Estimates for ideal, clean interfaces

Nb₅B₆ (010)/SiC (110) (F4̄3m) interface by ML-r2SCAN+rVV10 (remark: this method failed a lab check: work of separation) → W_sep 4.58 J/m^2
Po (100)/Pt₂Si (101) interface by ML-r2SCAN+rVV10 → W_sep 1.42 J/m^2